Estimates, from a fitted model

Columns: ML-estimated average atomic volume [Å³]; ML-estimated Debye temperature Θ_D [kelvin]; ML-estimated bulk modulus [gigapascals]
As4O5 | 16.45 238 16.9
Sr2PrNi3Se7 | 22.4 239 55
V0.99Ti0.01 | 13.84 387 158
Tb8Nb7Te22 | 27.5 187 54
Fe20Sn3B6 | 11.06 423 169
K4CoMoC8N8Cl3 | 19.56 228 18.9
Rb2Pr3H14O14 | 10.91 307 37.5
K3In3Sn2I20 | 43.1 102 10.0
BaCuSO | 19.94 264 58
BaFeBiO4 | 16.36 285 67
YbNi [Pm-3m] | 18.71 204 78
Eu0.98Ca0.02 | 48.0 117 11.4
Cs2InTe | 46.6 102 12.1
Mo4Cl5 [C2/m] | 22.7 179 25.5
K3EuTe2O9 | 15.38 346 72
RbSn4Rh | 28.4 174 32.4